tetragonal Pd$_{4}$PtAl$_{5}$ in P4/mmm, tetragonal by ML-r²SCAN → Im ε$_{inter}$ at ħω = 0.5 eV 25.5
hexagonal V$_{10}$Mo in P6$_{3}$22, hexagonal by ML-r²SCAN → energy of cohesion 4.72 eV per atom
tetragonal Ca$_{4}$In$_{2}$Sn$_{3}$Pt in I4mm, tetragonal by ML-r²SCAN → Im ε$_{inter}$ at ħω = 1.5 eV 26.4
cubic K$_{4}$Zn$_{3}$PbF$_{12}$ in Im$\bar{3}$m, cubic by ML-r2SCAN+SOC → valence-band spin-splitting constant 0.0000 eV Å
orthorhombic DyMgGa$_{2}$Ag$_{12}$ in Imm2, orthorhombic by ML-r²SCAN → visible transmittance T$_{vis}$ at a film thickness of 10 nm 33.6 %
tetragonal GeGa$_{2}$AsS$_{2}$ in I$\bar{4}$m2, tetragonal by ML-r²SCAN → zero-point energy (ZPE) 35.5 meV atom⁻¹
tetragonal Y$_{5}$MgPd$_{4}$ in P4/mmm, tetragonal by ML-r²SCAN → unscreened free-carrier plasma energy ħω_p 4.91 eV
hexagonal Mg$_{3}$FeAl$_{3}$Ge$_{2}$ in P$\bar{6}$2m, hexagonal by ML-r²SCAN → spontaneous magnetization 0.007 T